Surrogate-model predictions

surrogate HSE06 run on 4H-SiC (P63mc), Be-on-C substitution paired with the F_i defect at nearest-neighbour distance (remark: shallow levels aren't counted) finished: transition level above valence band (0/-1) = 1.63 eV
ML-HSE06 run on wurtzite GaN (P63mc), Li_Ga-Cl_i pair (remark: shallow levels aren't counted) finished: +1/0 level, VBM-referenced = 0.47 eV
ML-estimated HSE06 run on monoclinic HfO2, P_O-N_i complex (remark: shallow levels aren't counted) finished: -2/-4 ionization level above the VBM = 4.06 eV
ML-HSE06 run on Hf0.5Zr0.5O2 in hafnia's polar orthorhombic form, with Hf and Zr in alternate (001) planes, substitutional tungsten on the hafnium sublattice paired with a missing oxygen atom (remark: shallow levels aren't counted) finished: -1/-2 ionization level above the VBM = 4.65 eV
ML-predicted HSE06 run on monoclinic ZrO2, O at an interstitial site in the first coordination shell of interstitial F (remark: shallow levels aren't counted) finished: -1/-3 level, VBM-referenced = 2.6 eV
ML-estimated HSE06 run on diamond cubic silicon (Fd-3m), complex formed by a vanadium interstitial and a Mn interstitial (remark: shallow levels aren't counted) finished: transition level above valence band (+2/+1) = 0.49 eV
surrogate HSE06 run on cubic GaAs, Lu on Ga's site next to Si on As's site (remark: shallow levels aren't counted) finished: location of ε(0/-1) above the valence band edge = 0.21 eV
surrogate HSE06 run on alpha-quartz SiO2 (P3221), extra, interstitial copper atom paired with an extra, interstitial sodium atom (remark: shallow levels aren't counted) finished: transition level above valence band (+3/+2) = 0.91 eV
ML-predicted HSE06 run on θ-Al2O3 (C2/m), interstitial Be and C occupying one O site side by side (remark: shallow levels aren't counted) finished: ε(+2/+1) above the valence band maximum = 1.91 eV
ML-estimated HSE06 run on beta-Ga2O3 (C2/m), Ta_Ga-Zn_Ga pair (remark: shallow levels aren't counted) finished: transition level above valence band (+2/+1) = 0.27 eV
ML-estimated HSE06 run on cubic diamond (C), Sn on C's site next to Zn on C's site (remark: shallow levels aren't counted) finished: ε(0/-1) referenced to the valence band edge = 4.51 eV
ML-HSE06 run on bixbyite In2O3 (Ia-3), As on In's site next to Ge on In's site (remark: shallow levels aren't counted) finished: +3/+1 level, VBM-referenced = 2.03 eV
ML-estimated HSE06 run on bulk 2H-MoS2, In on Mo's site next to Ta on Mo's site (remark: shallow levels aren't counted) finished: -2/-3 thermodynamic level (from VBM) = 0.88 eV
ML-predicted HSE06 run on hexagonal La2O3, In substituting for La paired with S on the O site (remark: shallow levels aren't counted) finished: (+4/+2) level measured from the valence band maximum = 1.62 eV
surrogate HSE06 run on rutile TiO2, Be at a Ti site beside As in place of one Ti atom (remark: shallow levels aren't counted) finished: +2/+1 level, VBM-referenced = 0.32 eV
ML-HSE06 run on wurtzite ZnO, Ba on the Zn sublattice next to I at a site normally held by O (remark: shallow levels aren't counted) finished: +3/+2 ionization level above the VBM = 0.02 eV